Estimates, from a fitted model

ML-estimated Young's modulus [GPa]
CeCu2Si0.94Ge1.06 = 160
La0.6Ho2.4SbO7 = 220
LaNbTaLuZrC5 = 300
SrB11 = 390
I2O7 = 58
Zr2Ca3C4N = 150
GaCa3N = 80
Ba0.42Ni4Sb7.4Sn4.6 = 110
TaNi = 210
Ge0.92As0.08Se (Pnma) = 42
SmO6 = 40
Ga8Eu7Ge15 = 80
Sr0.85Ba0.15O = 130
Ta2Hf = 120
La0.69Ca0.31B6 = 310
HfV1.94P0.06O7 = 80